Formula, Symmetry, Theory, Result
NiIn2Se4, R-3m, ML-r2SCAN and r2SCAN+rVV10, electronic contribution to the dielectric constant 8.00
La3AsS6, Cmc21, ML-r2SCAN and r2SCAN+rVV10, εs 13.6